Task: estimate the ML-r2SCAN result for HfGa₃Au₄Ba₂ in P4̄m2.
Answer: bulk/shear modulus ratio 3.2